Estimates for ideal, clean interfaces

| Crystal | Functional | Remark | Result |
|---|---|---|---|
| hexagonal Hf(10$\bar{1}$1) with a cubic ScAl$_3$(110) overlayer | ML-predicted r2SCAN+rVV10 | - | work of interfacial separation 3.42 J m-2 |
| monoclinic LuTaO$_4$(010) with a rhombohedral Ca$_2$AsI(10$\bar{1}$1) overlayer | ML-predicted r2SCAN+rVV10 | - | work of interfacial separation 0.49 J m-2 |
| Cmcm NiB(111) on Fm-3m Ag(110) | ML-predicted r2SCAN+rVV10 | - | work of interfacial separation 2.18 J m-2 |
| HfGeO$_4$(001) (scheelite type)/NiAl(110) interface | ML-predicted r2SCAN+rVV10 | this method failed a lab check: a work of adhesion's change between two substrates | work of separation (WoS) 1.24 J m-2 |
| cubic KMgH$_3$(110) with an orthorhombic Sc$_2$Se$_3$(001) overlayer | ML-predicted r2SCAN+rVV10 | - | work of interfacial separation 0.92 J m-2 |
| orthorhombic Sb$_2$S$_3$(100) with a monoclinic Pt$_3$Si(10$\bar{1}$) overlayer | ML-predicted r2SCAN+rVV10 | this method failed a lab check: work of separation | work of interfacial separation 1.22 J m-2 |
| tetragonal Pt$_3$Ge(211) with a cubic Ag(110) overlayer | ML-predicted r2SCAN+rVV10 | - | work of interfacial separation 2.33 J m-2 |
| hexagonal YCu$_5$(10$\bar{1}$0) with a hexagonal NbSe$_2$(0001) overlayer | ML-predicted r2SCAN+rVV10 | - | work of interfacial separation 2.18 J m-2 |
| cubic Cu$_3$TaSe$_4$(100) with a tetragonal BaSrTi$_2$O$_6$(110) [perovskite (100)] overlayer | ML-predicted r2SCAN+rVV10 | - | work of interfacial separation 0.97 J m-2 |
| R32 Ni3Se2(10-11) on P42/mnm MoO2(100) | ML-predicted r2SCAN+rVV10 | - | work of interfacial separation 0.46 J m-2 |
| orthorhombic GdAlO$_3$(001) with a monoclinic LaNbO$_4$(010) overlayer | ML-predicted r2SCAN+rVV10 | - | work of interfacial separation 1.4 J m-2 |
| hexagonal Pd$_2$Ge(10$\bar{1}$0) with a cubic BaMoO$_3$(110) overlayer | ML-predicted r2SCAN+rVV10 | - | work of interfacial separation 1.29 J m-2 |